compound; space group; method; remark; highest phonon wavenumber at q = 0 (without LO–TO splitting) [cm⁻¹]
monoclinic NbH4Gd(P2O4)2·H2O; P2/c, #13; ML-r2SCAN+rVV10; without LO-TO splitting; 2865
hexagonal LaVGe3; P63/mmc, #194; ML-DFT-r2SCAN; without LO-TO splitting; 283
monoclinic CuPS2; C2/c, #15; ML-r2SCAN+rVV10; without LO-TO splitting; 528
orthorhombic BiV3O9; C2221, #20; ML-DFT-r2SCAN; without LO-TO splitting; 1018
In2MgPdO6; R-3; ML-DFT-r2SCAN; without LO-TO splitting; 630
rhombohedral NiCr2SeO6; R3, #146; ML-r2SCAN+U; without LO-TO splitting; 688
monoclinic lanthanum tetraphosphate; C2/c, #15; ML-DFT-r2SCAN; without LO-TO splitting; 1274
monoclinic BaAg2RuF8; P2/m, #10; ML-DFT-r2SCAN; without LO-TO splitting; 575
rhombohedral Mg2FePO6; R3, #146; ML-r2SCAN+U; without LO-TO splitting; 847
tetragonal Ca2Al6O11; P42/mnm, #136; ML-DFT-r2SCAN; without LO-TO splitting; 942
Au2SeS2; I41md; ML-r2SCAN+rVV10; without LO-TO splitting; 397
V3PaO; Cmcm; ML-DFT-r2SCAN; without LO-TO splitting; 455
orthorhombic CuGaCrO4; Ibam, #72; ML-r2SCANh; without LO-TO splitting; 711
FeZrF7; C2/m; ML-r2SCAN+U; without LO-TO splitting; 671
orthorhombic Cu3In; Pmmn, #59; ML-DFT-r2SCAN; without LO-TO splitting; 214
cubic La4ZrGe8Ir7; Fm-3m, #225; ML-DFT-r2SCAN; without LO-TO splitting; 245
triclinic Tl2Cu3(SeO3)6; P-1, #2; ML-DFT-r2SCAN; without LO-TO splitting; 872
CsCd4As3; P4/mmm; ML-r2SCAN+rVV10; without LO-TO splitting; 189
In2Ag4Ir2Se3S3O2; P21/c; ML-DFT-r2SCAN; without LO-TO splitting; 538
rhombohedral KPaS3; R-3, #148; ML-r2SCAN+rVV10; without LO-TO splitting; 342
triclinic NaHGa2O4; P-1, #2; ML-r2SCANh; without LO-TO splitting; 2882
cubic DyTlRu2O7; Fd-3m, #227; ML-r2SCAN+U; without LO-TO splitting; 716
orthorhombic Sc2InAg3O6; Pmmm, #47; ML-DFT-r2SCAN; without LO-TO splitting; 657
trigonal CdBeSeS; P3m1, #156; ML-DFT-r2SCAN; without LO-TO splitting; 526
tetragonal C4H2O4Pb; P4mm, #99; ML-DFT-r2SCAN; without LO-TO splitting; 3162
orthorhombic Mg3V3Zn3Ni15O26; Pmmn, #59; ML-PBEsol+U; without LO-TO splitting; 669
SrCaMgP2; Cmc21; ML-r2SCAN+rVV10; without LO-TO splitting; 349
tetragonal Co2Sn2BiIrO12; P4mm, #99; ML-r2SCAN+U; without LO-TO splitting; 762
triclinic Ca2NiAg2F8; P-1, #2; ML-DFT-r2SCAN; without LO-TO splitting; 457
orthorhombic TaNiRuPd; Pmmm, #47; ML-DFT-r2SCAN; without LO-TO splitting; 253
orthorhombic EuTmAgS3; Cmcm, #63; ML-PBEsol+U; without LO-TO splitting; 296
Ca3MnTl4InBr6F9; P21/c; ML-r2SCAN+U+rVV10; without LO-TO splitting; 436